Machine-learning estimates for real and hypothetical materials (not first-principles results)

formula; space group; system; functional; remark; result
Mg7(PO4)6; P-1, triclinic; (001)-oriented surface; ML-r2SCAN; -; ionization potential 7.44 eV
SrTcO3; P21/c, monoclinic; (010)-oriented surface; ML-r2SCAN; -; surface energy 1.41 J/m²
Ag6Zn; R-3m, rhombohedral; (10-17)-oriented surface; ML-r2SCAN; -; work function 4.33 eV
CdCN2(01-12) [R-3m]/W(100) [Pm-3n]; -; -; ML-r2SCAN+rVV10; this method failed a lab check; work of separation 2.59 J/m²
Pm-3m LaPd3(111) on P-421m AgYTe2(001); -; -; ML-r2SCAN+rVV10 with HSE06 band edges; this method failed a lab check; electron barrier 0.48 eV
Li(110) in contact with Y2Si2O7(110); -; -; ML-r2SCAN+rVV10; this method failed a lab check; work of separation 0.97 J/m²
KGd2CuTe4; C2/m, monoclinic; -; ML-r2SCAN; -; shear modulus 18.4 GPa
Ce2S2Te; I4/mmm, tetragonal; -; ML-HSE06; -; predicted band gap 1.71 eV
LaRu2 deposited on Ge(110); -; -; ML-r2SCAN with HSE06 band edges; this method failed a lab check; electron barrier 0.63 eV
TmN(100) [Fm-3m]/KAgO(211) [I4/mmm] stack; -; -; ML-r2SCAN+rVV10 with HSE06 band edges; 4f levels left out; valence offset (film less substrate) 2.07 eV
NaGa4; I4/mmm, tetragonal; -; ML-r2SCAN; -; plasma frequency 5.55 eV
CuHg2AlSe4; I-4, tetragonal; H in an interstitial position (H(i)); an ML model of the study of a defect (r2SCAN, against HSE06's band edges); further charges may be stable; defect's formation energy in mid-gap, under the growth that favours it 1.13 eV